# ML estimates for materials that may not exist

ML-r2SCAN+rVV10 predicts that two-layer MoAg2S4 (remark: this method failed a lab check) has a separation energy per unit area of 0.25 J/m^2.
ML-PBEsol predicts that LuCo3P2 (Pmmn) has a B0 of 204 GPa.
ML-r2SCAN predicts that ZrMn2SiC (Cmcm) has a Drude plasma frequency of 2.5 eV.
ML-r2SCAN predicts that the (010) surface of RhIr3Si2 (Pmc21) has a γ_surf of 2.4 J/m^2.
ML-r2SCAN+rVV10 gives Er24Al2As15Rh4S17 (R-3m) an enthalpy of formation of -1.9 eV per atom.
ML-r2SCAN predicts that the (110) surface of La2SiP2O2 (Ibam) (from the bulk band edges) has a valence band maximum below the vacuum level of 4.0 eV.
ML-r2SCAN+rVV10 predicts that non-crystalline Ta0.62Ti0.28Hf0.1O2.31 (remark: a learned potential made the glass) has a mass per unit volume of 6.9 g cm⁻³.
ML-HSE06 + SOC predicts that the Ge0.09375Si0.90625/Ge0.84375Si0.15625 heterojunction on a (110) Ge substrate (remark: this method failed a lab check) has a conduction band offset (Si0.15625Ge0.84375 relative to Si0.90625Ge0.09375) of 0.4 eV.
ML-r2SCAN+rVV10 with HSE06 band edges predicts that P6/mmm MgB2(10-11) on P-43m Cu3NbSe4(100) (remark: this method failed a lab check) has a φBn of 0.6 eV.
ML-r2SCAN gives a dilute Sn solute in Ta (Im-3m) a ΔH_sol (elemental solute reference) of -0.4 eV.
ML-r2SCAN predicts that the (110) surface of CuAu8 (I4/mmm) has a work function Φ of 5.1 eV.
an ML model of a learned potential predicts that amorphous As75Sr19Ti6 oxide has a density (d) of 3.8 g cm⁻³.